Surrogate-model predictions

Si-site vanadium paired with C-site Sc in 4H-SiC was studied in ML-hybrid DFT (HSE06) (remark: shallow levels aren't counted), where its trap level E_t − E_v (-1/-2) equals 2.93 eV.